{"formula": "hexagonal NbSe2(0001)/monoclinic Ag2ZnSiS4(010)", "xc": "ML-r²SCAN+rVV10", "remark": "this method failed a lab check", "work of separation [J/m²]": 0.28}
{"formula": "non-crystalline Ge22Sb19Te20Se39 (at.%)", "xc": "ML-r²SCAN+D3", "remark": "a learned potential made the glass", "formation energy [eV/atom]": -0.10}
{"formula": "amorphous Co51Mg40P9 oxide", "xc": "ML-r²SCAN+rVV10", "remark": "a learned potential made the glass", "Young's modulus [GPa]": 103}
{"formula": "Nb in Al at 900 K", "xc": "ML-DFT-r2SCAN", "free energy of segregation to grain boundaries [eV]": -0.36}